| Formula | Method | Remark | Threshold voltage shift [V] |
|---|---|---|---|
| amorphous SiO2/HfO2 with a mixed-oxide dipole layer (50% B, 50% Sn) | ML-r2SCAN meta-GGA | a learned potential made the glass; this method failed a lab check; the HfO2 is largely crystalline | -0.084 |